orthorhombic Al2TiO5 [Pnma, orthorhombic] by ML-r2SCAN → B/G ratio 1.99
Ni4Pd11ZnSe2 [P4/mmm] by ML-r2SCAN+rVV10 → B/G ratio 3.02
monoclinic SrAgSbTe3 [P21/m, monoclinic] by ML-r2SCAN+rVV10 → B/G ratio 2.07
tetragonal Ba2Ag2TeSeF2 [P4mm, tetragonal] by ML-r2SCAN → B/G ratio 2.25
orthorhombic Mg4GaS2Au [Pmma, orthorhombic] by ML-r2SCAN+rVV10 → B/G ratio 2.03
trigonal La9Y9Pd2Pt6Au [P3, trigonal] by ML-r2SCAN → B/G ratio 3.44
tetragonal Hf2Pt2Cu2InCo [P-4m2, tetragonal] by ML-r2SCAN → B/G ratio 3.52
Ba2Y4AgSi3 [P-4m2] by ML-r2SCAN → B/G ratio 1.91
YPt2GaTe [P4/nmm] by ML-r2SCAN → B/G ratio 5.14
tetragonal Nb2Au2Cu2InAl [P-4m2, tetragonal] by ML-r2SCAN → B/G ratio 3.84
Sr6ScCr(FeO3)6 [R-3] by ML-r2SCAN+U → B/G ratio 1.94
hexagonal Ca3Mg3AgAuZn [P-6, hexagonal] by ML-r2SCAN → B/G ratio 2.73